Surrogate-model predictions

* c-Si, chlorine-palladium pair (Cl_i–Pd_Si): ML-predicted hybrid DFT (HSE06) binding energy Eb (Pd_Si′ + Cl_i^• → (Pd_Si-Cl_i)^×, positive = bound) 1.25 eV
* ordered Hf0.5Zr0.5O2 (space group #7), strontium-lithium pair (Sr_Hf–Li_Hf), ordered arrangement of the alloy atoms: estimated hybrid DFT (HSE06) binding energy Eb (neutral defects, positive = bound) 1.58 eV